Compound; Theory; Remark; Result
In0.25Al0.75As0.3125P0.6875–GaAs0.875P0.125 heterointerface, coherently strained to (001)-oriented GaAs; ML-HSE06+SOC; this method failed a lab check; valence-band edge of In0.25Al0.75As0.3125P0.6875 above that of GaAs0.875P0.125 -0.66 eV
AlSb–Hg0.25Zn0.5Mg0.25Te heterointerface, coherently strained to (001)-oriented InAs; ML-HSE06+SOC; this method failed a lab check; valence-band edge of AlSb above that of Hg0.25Zn0.5Mg0.25Te 0.29 eV
InAs–GaAs0.1875Sb0.8125 heterointerface, coherently strained to (001)-oriented InP; ML-HSE06+SOC; this method failed a lab check; valence-band edge of InAs above that of GaAs0.1875Sb0.8125 -0.54 eV
Al0.6875Ga0.3125As0.9375Sb0.0625–Al0.1875Ga0.8125As heterointerface, coherently strained to (001)-oriented GaAs; ML-HSE06+SOC; this method failed a lab check; valence-band edge of Al0.6875Ga0.3125As0.9375Sb0.0625 above that of Al0.1875Ga0.8125As -0.14 eV
GaAs0.9375P0.0625/AlAs0.9375Sb0.0625 on InP(001); ML-HSE06+SOC; this method failed a lab check; valence-band edge of GaAs0.9375P0.0625 above that of AlAs0.9375Sb0.0625 0.49 eV
In0.6875Ga0.3125As0.4375P0.5625–InAs0.9375P0.0625 heterointerface, coherently strained to (001)-oriented GaAs0.0625Sb0.9375; ML-HSE06+SOC; this method failed a lab check; valence-band edge of In0.6875Ga0.3125As0.4375P0.5625 above that of InAs0.9375P0.0625 0.00 eV
MgS0.3125Se0.6875–InAs heterointerface, coherently strained to (001)-oriented ZnS0.3125Te0.6875; ML-HSE06+SOC; this method failed a lab check; valence-band edge of MgS0.3125Se0.6875 above that of InAs -2.02 eV
InP–In0.25Al0.5625Ga0.1875As heterointerface, coherently strained to (001)-oriented InP; ML-HSE06+SOC; this method failed a lab check; valence-band edge of InP above that of In0.25Al0.5625Ga0.1875As -0.24 eV
In0.4375Ga0.5625As–AlSb heterointerface, coherently strained to (001)-oriented In0.25Al0.75Sb; ML-HSE06+SOC; this method failed a lab check; valence-band edge of In0.4375Ga0.5625As above that of AlSb 0.16 eV
In0.25Ga0.75As0.1875Sb0.8125–AlAs0.3125P0.6875 heterointerface, coherently strained to (001)-oriented GaP; ML-HSE06+SOC; this method failed a lab check; valence-band edge of In0.25Ga0.75As0.1875Sb0.8125 above that of AlAs0.3125P0.6875 2.08 eV
InAs0.5625P0.4375–In0.5625Ga0.4375As0.75Sb0.25 heterointerface, coherently strained to (001)-oriented In0.5625Al0.4375As; ML-HSE06+SOC; this method failed a lab check; valence-band edge of InAs0.5625P0.4375 above that of In0.5625Ga0.4375As0.75Sb0.25 -0.43 eV
In0.25Al0.4375Ga0.3125N–In0.0625Ga0.9375N heterointerface, coherently strained to (10−10)-oriented GaN; ML-HSE06+SOC; this method failed a lab check; valence-band edge of In0.25Al0.4375Ga0.3125N above that of In0.0625Ga0.9375N -0.11 eV
In0.125Al0.5Ga0.375As0.25Sb0.75/GaP0.8125Sb0.1875 on InP0.8125Sb0.1875(001); ML-HSE06+SOC; this method failed a lab check; valence-band edge of In0.125Al0.5Ga0.375As0.25Sb0.75 above that of GaP0.8125Sb0.1875 0.04 eV
Al0.5Ga0.5As/In0.3125Al0.25Ga0.4375As0.25P0.75 on GaAs(001); ML-HSE06+SOC; this method failed a lab check; valence-band edge of Al0.5Ga0.5As above that of In0.3125Al0.25Ga0.4375As0.25P0.75 0.17 eV
In0.5Ga0.5Sb–AlAs0.1875Sb0.8125 heterointerface, coherently strained to (001)-oriented In0.3125Ga0.6875Sb; ML-HSE06+SOC; this method failed a lab check; valence-band edge of In0.5Ga0.5Sb above that of AlAs0.1875Sb0.8125 0.47 eV
In0.75Ga0.25As0.9375P0.0625–GaAs0.3125Sb0.6875 heterointerface, coherently strained to (110)-oriented GaSb; ML-HSE06+SOC; this method failed a lab check; valence-band edge of In0.75Ga0.25As0.9375P0.0625 above that of GaAs0.3125Sb0.6875 -0.45 eV
In0.375Ga0.625As0.6875Sb0.3125/Al0.375Ga0.625As0.9375Sb0.0625 on GaP(001); ML-HSE06+SOC; this method failed a lab check; valence-band edge of In0.375Ga0.625As0.6875Sb0.3125 above that of Al0.375Ga0.625As0.9375Sb0.0625 0.73 eV
Si0.71875Ge0.25Sn0.03125/Hg0.3125Mg0.6875S on Ge(001); ML-HSE06+SOC; this method failed a lab check; valence-band edge of Si0.71875Ge0.25Sn0.03125 above that of Hg0.3125Mg0.6875S 1.67 eV
Al0.875Ga0.125As–In0.125Al0.0625Ga0.8125As heterointerface, coherently strained to (001)-oriented InP; ML-HSE06+SOC; this method failed a lab check; valence-band edge of Al0.875Ga0.125As above that of In0.125Al0.0625Ga0.8125As -0.42 eV
In0.5625Al0.0625Ga0.375As–Hg0.4375Zn0.25Cd0.125Mg0.1875Se heterointerface, coherently strained to (001)-oriented GaAs; ML-HSE06+SOC; this method failed a lab check; valence-band edge of In0.5625Al0.0625Ga0.375As above that of Hg0.4375Zn0.25Cd0.125Mg0.1875Se 0.63 eV
Zn0.875Mg0.125Se/AlAs0.6875P0.3125 on AlAs0.4375P0.5625(001); ML-HSE06+SOC; this method failed a lab check; valence-band edge of Zn0.875Mg0.125Se above that of AlAs0.6875P0.3125 -0.37 eV
AlAs0.9375P0.0625–Al0.375Ga0.625As0.75P0.25 heterointerface, coherently strained to (001)-oriented AlAs0.25P0.75; ML-HSE06+SOC; this method failed a lab check; valence-band edge of AlAs0.9375P0.0625 above that of Al0.375Ga0.625As0.75P0.25 -0.27 eV
In0.6875Al0.3125As0.8125P0.1875–Hg0.125Zn0.5Cd0.375Se heterointerface, coherently strained to (001)-oriented InP; ML-HSE06+SOC; this method failed a lab check; valence-band edge of In0.6875Al0.3125As0.8125P0.1875 above that of Hg0.125Zn0.5Cd0.375Se 0.51 eV
Hg0.4375Cd0.5625S0.375Se0.625–In0.8125Al0.1875As heterointerface, coherently strained to (001)-oriented InP; ML-HSE06+SOC; this method failed a lab check; valence-band edge of Hg0.4375Cd0.5625S0.375Se0.625 above that of In0.8125Al0.1875As -0.53 eV
Hg0.1875Zn0.8125Se/GaSb on GaAs(001); ML-HSE06+SOC; this method failed a lab check; valence-band edge of Hg0.1875Zn0.8125Se above that of GaSb -1.68 eV
Si0.8125Ge0.1875–Si heterointerface, coherently strained to (001)-oriented Ge; ML-HSE06+SOC; this method failed a lab check; valence-band edge of Si0.8125Ge0.1875 above that of Si 0.08 eV
In0.375Al0.625As–GaAs heterointerface, coherently strained to (001)-oriented InP; ML-HSE06+SOC; this method failed a lab check; valence-band edge of In0.375Al0.625As above that of GaAs -0.47 eV
Al0.25Ga0.75N–In0.25Al0.75N heterointerface, coherently strained to (0001)-oriented Al0.5Ga0.5N; ML-HSE06+SOC; this method failed a lab check; valence-band edge of Al0.25Ga0.75N above that of In0.25Al0.75N -0.05 eV
Ge0.875Sn0.125/Al0.8125Ga0.1875P0.875Sb0.125 on Ge(001); ML-HSE06+SOC; this method failed a lab check; valence-band edge of Ge0.875Sn0.125 above that of Al0.8125Ga0.1875P0.875Sb0.125 1.28 eV
In0.5625Ga0.4375As–AlAs0.4375Sb0.5625 heterointerface, coherently strained to (001)-oriented GaAs0.125P0.875; ML-HSE06+SOC; this method failed a lab check; valence-band edge of In0.5625Ga0.4375As above that of AlAs0.4375Sb0.5625 -0.11 eV
GaAs0.875P0.125–In0.0625Al0.1875Ga0.75P heterointerface, coherently strained to (001)-oriented GaAs0.25P0.75; ML-HSE06+SOC; this method failed a lab check; valence-band edge of GaAs0.875P0.125 above that of In0.0625Al0.1875Ga0.75P 0.69 eV
GaAs0.6875P0.3125/In0.1875Al0.75Ga0.0625P on GaAs(001); ML-HSE06+SOC; this method failed a lab check; valence-band edge of GaAs0.6875P0.3125 above that of In0.1875Al0.75Ga0.0625P 0.72 eV